These calculated values have been blurred a little, so none is exact

* c-Si, Zn at a site normally held by Si with S occupying one Si site as its nearest neighbour: approximate HSE06 binding energy associated with S_Si(+1) + Zn_Si(-1) → S_Si–Zn_Si(0) 2.36 eV
* wurtzite AlN, nearest-neighbor pair of titanium substituting for aluminum and beryllium substituting for aluminum: approximate HSE06 neutral-state association energy 3.03 eV
* α-quartz SiO2, interstitial O paired with interstitial O: approximate HSE06 binding energy (positive if they attract) (O_i(0) + O_i(+1) → O_i–O_i(+1)) 1.4 eV
* 4H-SiC (space group P63mc), Be at a Si site paired with Sc at a Si site: approximate HSE06 (remark: Be_Si–Sc_Si can rearrange into a lower defect) fixed-charge binding energy for Be_Si(-1) + Sc_Si(0) → Be_Si–Sc_Si(-1) 1.25 eV
* monoclinic HfO2, Ca on Hf's site next to S on O's site: approximate HSE06 (remark: the host may rearrange around Ca_Hf–S_O(+6); Ca_Hf–S_O(+6) may not be converged; the host may rearrange around Ca_Hf(0); the host may rearrange around S_O(+6); S_O(+6) may not be converged) binding energy (positive if they attract) (Ca_Hf(0) + S_O(+6) → Ca_Hf–S_O(+6)) 1.85 eV
* monoclinic ZrO2, first-neighbour pair formed by the Ca-on-Zr substitution and a single Nb atom replacing Zr: approximate HSE06 (remark: the host may rearrange around Ca_Zr–Nb_Zr(+1); the host may rearrange around Ca_Zr(0)) binding energy (positive if they attract) (Ca_Zr(0) + Nb_Zr(+1) → Ca_Zr–Nb_Zr(+1)) 0.52 eV
* wurtzite GaN, Ca-on-Ga substitution and S on the N sublattice side by side: approximate HSE06 binding energy (positive if they attract) (Ca_Ga(0) + S_N(+1) → Ca_Ga–S_N(+1)) 0.32 eV
* α-Al2O3, single H interstitial as a nearest neighbour of Hf at a site normally held by Al: approximate HSE06 binding energy with the Fermi level at the valence band's top -0.24 eV
* C (space group Fd-3m), hydrogen atom at an interstitial site beside a hydrogen atom at an interstitial site: approximate HSE06 binding energy (Fermi level at mid-gap) 2.23 eV
* zinc-blende GaAs, Si-on-Ga substitution with N at a site normally held by As as its nearest neighbour: approximate HSE06 reaction energy gain for N_As(0) + Si_Ga(+1) + 2 e⁻ → N_As–Si_Ga(-1) 0.2 eV